Estimated by a model fitted to DFT

With estimated r2SCAN+rVV10, we obtain for cubic Rb2Te(111) grown on t-HfO2(101) an ideal work of separation (W_sep) of 0.3 J/m2.